| formula | symmetry | case | theory | remark | result |
|---|---|---|---|---|---|
| LaTaN2 | Pnma | - | ML-hybrid DFT (HSE06) | - | predicted energy gap 0.00 eV |
| (10-4) KBaCa2O8 surface | P-1 | - | ML-DFT (r2SCAN) | - | r2SCAN E_ad(NH3) -1.16 eV |
| tetragonal PtS(101) contacted by 3C-Ag(100) | - | - | ML-r²SCAN+rVV10 with HSE06 band edges | this method failed a lab check | φ_Bn 0.77 eV |
| CoAl(110)–ZrO2-terminated BaZrO3(001) interface | - | - | ML-r²SCAN+rVV10 | this method failed a lab check | work of separation 1.27 J m⁻² |
| Si(110) covered by TiRu | - | - | ML-r²SCAN with HSE06 band edges | this method failed a lab check | φ_Bn 0.43 eV |
| VMnCoRu | F-43m | - | ML-DFT (r2SCAN) | - | predicted energy gap 0.00 eV |
| TbRh3(BiO3)4 | P21 | - | ML-DFT (r2SCAN) | - | static relative permittivity 32.4 |
| a-SiO2/(B,Tl)O_x/a-HfO2 (B:Tl = 50:50 in the interlayer) | - | - | ML-DFT (r2SCAN) | a learned potential made the glass; this method failed a lab check; the HfO2 is largely crystalline | ΔV_T -0.925 V |
| ZrSiSe/HfS2 monolayer contact | - | - | ML-r²SCAN+rVV10 | - | energy per unit area to separate the interface into unrelaxed slabs 0.25 J m⁻² |
| Hf16O31 | P-3m1 | - | ML-DFT (r2SCAN) | - | shear modulus 86 GPa |
| Cs2Th2S5 | Cmce | T/K = 300 | ML-r²SCAN+rVV10 | - | isotopically pure lattice thermal conductivity 1.52 W/mK |
| interface of SiGe (Ge content 75%) with Si0.71875V0.25As0.03125 grown on Ge(001) | - | - | ML-HSE06 + spin-orbit coupling | this method failed a lab check | band offset VBM(Si0.25Ge0.75) − VBM(Si0.71875V0.25As0.03125) 0.46 eV |